Q: What does ML-r2SCAN+rVV10 give for melt-quenched amorphous Ag<sub>7</sub>Se<sub>93</sub> (at.%) (remark: a learned potential made the glass)?
A: The E is 15.5 GPa.

Q: What does ML-r2SCAN meta-GGA give for CaB3P3O13 (space group P63cm) (remark: without LO-TO splitting)?
A: The highest optical phonon frequency at Γ is 1378 cm⁻¹.